Rough figures, taken from calculations and perturbed at random

| Compound | Symmetry | System | Theory | Remark | Result |
|---|---|---|---|---|---|
| β-Si3N4 | P63/m | C_N-H_i complex | approximate HSE06 | - | transition level above valence band (+2/0) -0.06 eV |
| monoclinic ZrO2 | P21/c | Cl on O's site next to interstitial H | approximate HSE06 | at or just beyond a band edge in HSE06 | location of ε(-1/-2) above the valence band edge 5.11 eV |
| monoclinic HfO2 | P21/c | Ti on Hf's site next to interstitial O | approximate HSE06 | - | +2/+1 level, VBM-referenced 1.01 eV |
| wurtzite GaN | P63mc | P_N substitution paired with the Ga vacancy | approximate HSE06 | P_N–v_Ga(0) can rearrange into a lower defect; P_N–v_Ga can rearrange into a lower defect | transition level above valence band (0/-1) 1.03 eV |
| 4H-SiC | P63mc | Mg_Si-Sc_Si complex | approximate HSE06 | - | E(+1/0) − E_VBM -0.48 eV |
| Hf0.5Zr0.5O2 in hafnia's polar orthorhombic form, with Hf and Zr in alternate (001) planes | - | nearest-neighbour configuration of Mg occupying one Hf site and Sr substituting for Hf | approximate HSE06 | the host may rearrange around Mg_Hf–Sr_Hf(+2); the host may rearrange around Mg_Hf–Sr_Hf(+1) | transition level above valence band (+2/+1) -0.11 eV |
| hafnon, HfSiO4 | - | Si at a site normally held by Hf and one Al atom in place of a host Si atom on neighbouring sites | approximate HSE06 | Al_Si–Si_Hf can rearrange into a lower defect | E(-1/-2) − E_VBM 5.6 eV |
| bixbyite In2O3 | - | V_In defect paired with the F_O substitutional defect at nearest-neighbour distance | approximate HSE06 | the host may rearrange around F_O–v_In(+1) | transition level above valence band (+1/-2) 1.74 eV |
| zinc-blende InP | - | P at an In site | approximate HSE06 | - | (+2/+1) level measured from the valence band maximum 1.05 eV |
| zinc-blende SiGe | F-43m | As on Si's site next to As on Si's site, an ordered alloy | approximate HSE06 | As_Si–As_Si(+2) can rearrange into a lower defect; As_Si–As_Si can rearrange into a lower defect | +2/+1 thermodynamic level (from VBM) 1.16 eV |
| alpha-SnO | P4/nmm | nearest-neighbour pair of In on the Sn sublattice and K at a site normally held by Sn | approximate HSE06 | - | 0/-2 thermodynamic level (from VBM) 0.28 eV |